Machine-learning estimates, not calculations

[surrogate r2SCAN+rVV10] Fm-3m ErAs(100) on Cmcm VB(111): ideal work of separation (W_sep) = 2.31 J/m^2
[surrogate r2SCAN+rVV10] PbWO₄ (001) (scheelite type)–Zn (0001) interface (remark: this method failed a lab check: a work of adhesion's change between two substrates): separation work = 0.45 J/m^2